Task: estimate the ML-r²SCAN result for the (0001) surface of GaAl11O17 in P63/mmc.
Answer: ionization potential 6.23 eV

Q: What does ML-r2SCAN+U+rVV10 give for a (100)-oriented surface of bunsenite (nickel monoxide)?
A: The ionization potential is 5.25 eV.

Q: What does ML-r2SCAN+rVV10 give for the (0001) surface of CeOI2 in P63/mmc?
A: The ionization potential is 6.33 eV.

Q: What does ML-r2SCAN+rVV10 give for a (11-20)-oriented surface of W3S7 in P6_3cm, hexagonal?
A: The ionization potential is 5.32 eV.

Task: estimate the ML-r2SCAN+U result for a (012)-oriented surface of NH5VSe2O7 in P2_1/m, monoclinic.
Answer: ionization potential 5.34 eV

Task: estimate the ML-r²SCAN result for a (010)-oriented surface of ordered In1.5Al0.5O3 in P-1, triclinic.
Answer: ionization potential 6.32 eV

Task: estimate the ML-r²SCAN result for a (20-3)-oriented surface of Sb3RhTi4O12 in C2, monoclinic.
Answer: ionization potential 4.96 eV

Task: estimate the ML-r²SCAN result for a (11-1)-oriented surface of Sr2ZnO3 in C2/c, monoclinic.
Answer: ionization potential 3.87 eV

Task: estimate the ML-r²SCAN result for a (100)-oriented surface of TbAgW2O8 in P-1, triclinic (remark: 4f levels left out).
Answer: ionization potential 6.27 eV

Q: What does ML-r2SCAN+rVV10 give for the (110) surface of SnSi2S6 in C2/c?
A: The ionization potential is 6.33 eV.

Q: What does ML-r2SCAN+rVV10 give for a (010)-oriented surface of ordered InSb0.25P0.75 in Pmn2_1, orthorhombic?
A: The ionization potential is 5.06 eV.

Task: estimate the ML-r2SCAN+rVV10 result for a (010)-oriented surface of Mn6Zn9Po3Te2Se10 in Cc, monoclinic.
Answer: ionization potential 5.40 eV

Task: estimate the ML-r²SCAN result for the (001) surface of BeMnFeO4 in P4122.
Answer: ionization potential 5.13 eV

Q: What does ML-r2SCAN+rVV10 give for a (112)-oriented surface of GeZn3Sb2Se2 in P-4m2, tetragonal?
A: The ionization potential is 5.07 eV.

Task: estimate the ML-r²SCAN result for the (230) surface of Mg3GaO4 in Pmn21.
Answer: ionization potential 3.88 eV

Q: What does ML-r²SCAN give for a (01-12)-oriented surface of Mg3Sn3O6Cl2 in R-3m, rhombohedral?
A: The ionization potential is 5.55 eV.